melt-quenched amorphous boron potassium silicon aluminum oxide (B0.5K0.27Si0.14Al0.09O1.3) / ML-r2SCAN with HSE06's shift (remark: a learned potential made the glass; this method failed a lab check) / predicted Tauc gap 6.73 eV
amorphous Al80Ta20 oxide / ML-r2SCAN with HSE06's shift (remark: a learned potential made the glass; this method failed a lab check) / predicted Tauc gap 5.09 eV